Neural-network predictions for possibly hypothetical materials (not first-principles results)

We ran ML-HSE on K2NaAlP2 [Ibam] and found that its estimated VBM–CBM gap is 2.47 eV.
We ran ML-HSE on GaAt2 [P-3m1] and found that its estimated VBM–CBM gap is 1.74 eV.
We ran ML-HSE on K3Ra2AmO6 [C2/m] and found that its estimated VBM–CBM gap is 2.63 eV.
When Ca2NbN3 [P1] is calculated with ML-HSE, the estimated VBM–CBM gap is 2.76 eV.
When RbCoOF3 [Pbam] is calculated with ML-HSE, the estimated VBM–CBM gap is 3.19 eV.
When Nb2O5 (diniobium pentoxide) [Cmcm] is calculated with ML-HSE, the estimated VBM–CBM gap is 4.08 eV.
When Ba3YTe4 [Cmmm] is calculated with ML-HSE, the estimated VBM–CBM gap is 0.00 eV.
When Na2Ti6O11 [Pnnm] is calculated with ML-HSE, the estimated VBM–CBM gap is 1.10 eV.
When BrORb [P21/c] is calculated with ML-HSE, the estimated VBM–CBM gap is 3.79 eV.
When Ga3Se4 [C2/m] is calculated with ML-DD-r²SCANH with spin-orbit coupling, the estimated VBM–CBM gap is 1.98 eV.
We ran ML-HSE on FrZnCrF6 [Imma] and found that its estimated VBM–CBM gap is 5.17 eV.
When Ag2GaS3 [Imm2] is calculated with ML-HSE, the estimated VBM–CBM gap is 0.00 eV.
We ran an ML model of an optimally tuned hybrid with spin-orbit coupling on CuZn10GaS12 [P31m] and found that its estimated VBM–CBM gap is 2.17 eV.
We ran ML-HSE on GdSrO4 [C2/c] and found that its estimated VBM–CBM gap is 2.40 eV.
We ran ML-HSE on Rb3MgHg2F9 [P-3m1] and found that its estimated VBM–CBM gap is 3.75 eV.
When C13H9InBCl6N [P-1] is calculated with ML-HSE, the estimated VBM–CBM gap is 3.05 eV.